ML estimates for materials that may not exist (not simulated directly).

Cs3Mo2N5 in I41 by ML-r2SCAN => static dielectric constant κ 11.5
ZnMgSe (Zn content 93.75%)/Zn0.3125Cd0.25Mg0.4375S heterojunction, coherently strained to (001)-oriented GaAs by ML-HSE06 with spin–orbit coupling (remark: this method failed a lab check) => conduction band offset of Zn0.3125Cd0.25Mg0.4375S with respect to Zn0.9375Mg0.0625Se 0.01 eV
monoclinic H6C8N5O2F3 in P2_1, no. 4 by ML-r2SCAN+rVV10 => CBM effective mass 6.8 m₀
Zn0.1875Mg0.8125S0.5625Se0.4375/InAlAs (In content 31.25%) heterojunction, coherently strained to (110)-oriented GaAs by ML-HSE06 with spin–orbit coupling (remark: this method failed a lab check) => conduction band offset of In0.3125Al0.6875As with respect to Zn0.1875Mg0.8125S0.5625Se0.4375 -0.14 eV
Fm-3m Ar(110) on Pna21 MgGeN2(010) by ML-r2SCAN+rVV10 (remark: this method failed a lab check) => separation work 0.16 J m⁻²
cubic Al4Sn3 in I-43d, no. 220 by ML-r2SCAN+rVV10 => K0 59 GPa
GaAs0.5P0.5/GaAs0.25P0.75 on AlAs(001) by ML-HSE06 with spin–orbit coupling (remark: this method failed a lab check) => valence band offset of GaAs0.5P0.5 with respect to GaAs0.25P0.75 0.05 eV
monoclinic In3Se4 in C2/m, no. 12 by ML-r2SCAN => free-carrier plasma frequency 2.83 eV